Estimated by a model fitted to DFT

[ML-estimated hybrid DFT (HSE06)] monoclinic HfO₂, vanadium interstitial defect complexed with a substitutional K impurity at the Hf site: association energy ((K_Hf-vanadiumᵢ)[3-] from K_Hf[3-] + vanadiumᵢ[0], energy cost of separating the pair) = 0.54 eV